Task: estimate the ML-r2SCAN result for the gallium–magnesium anti-site defect pair in MgInGaO4 (R3m) (charge: 0).
Answer: site-exchange energy for two neighboring atoms -0.05 eV

Q: What does ML-r2SCAN give for the platinum–strontium anti-site defect pair in CaCu5-type SrPt5 (charge: 0)?
A: The site-exchange energy for two neighboring atoms is 4.83 eV.

Q: What does ML-r2SCAN give for the potassium–vanadium anti-site defect pair in K6V6HCl18 (P1) (charge: 0)?
A: The site-exchange energy for two neighboring atoms is 2.14 eV.

Q: What does ML-r2SCAN give for the tellurium–sodium anti-site defect pair in NaPrTe2 (I4/mcm) (charge: 0)?
A: The site-exchange energy for two neighboring atoms is 3.44 eV.

Task: estimate the ML-r2SCAN result for the scandium–titanium anti-site defect pair in Sc2TiCo5B2 (P4/mbm) (charge: 0).
Answer: site-exchange energy for two neighboring atoms 0.51 eV

Task: estimate the ML-r2SCAN result for the aluminum–molybdenum anti-site defect pair in Mo3Al8 (C2/m) (charge: 0).
Answer: site-exchange energy for two neighboring atoms 2.68 eV

Q: What does ML-r2SCAN give for the copper–germanium anti-site defect pair in Sc2CuGe (P21/m) (charge: 0)?
A: The site-exchange energy for two neighboring atoms is 0.54 eV.

Q: What does ML-r2SCAN give for the silicon–tin anti-site defect pair in Si3Sn2S2 (R-3m) (charge: 0)?
A: The site-exchange energy for two neighboring atoms is 0.63 eV.

Q: What does ML-r2SCAN give for the magnesium–zinc anti-site defect pair in ordered Mg0.8Zn0.2Se (R3m) (charge: 0)?
A: The site-exchange energy for two neighboring atoms is -0.17 eV.

Task: estimate the ML-r2SCAN result for the copper–titanium anti-site defect pair in Cu6TiO8 (Fm-3m) (charge: 0).
Answer: site-exchange energy for two neighboring atoms 1.52 eV

Q: What does ML-r2SCAN give for the tungsten–platinum anti-site defect pair in MoPt2-type WPt2 (charge: 0)?
A: The site-exchange energy for two neighboring atoms is 1.80 eV.

Q: What does ML-r2SCAN give for Ga and Sn on each other's sites in Er2Cu4GaSn3 (P-4m2) (charge: 0)?
A: The site-exchange energy for two neighboring atoms is 0.01 eV.

Task: estimate the ML-r2SCAN result for the antimony–osmium anti-site defect pair in OsAlSb (Cmce) (charge: 0).
Answer: site-exchange energy for two neighboring atoms 3.17 eV

Task: estimate the ML-r2SCAN result for the indium–hafnium anti-site defect pair in Hf3InC (Pm-3m) (charge: 0).
Answer: site-exchange energy for two neighboring atoms 3.32 eV

Q: What does ML-r2SCAN give for Ge and Zr on each other's sites in ZrGe2 (P6222) (charge: 0)?
A: The site-exchange energy for two neighboring atoms is 3.53 eV.

Q: What does ML-r2SCAN give for the indium–scandium anti-site defect pair in ordered Sc0.2In0.8N (Cmc21) (charge: 0)?
A: The site-exchange energy for two neighboring atoms is -0.29 eV.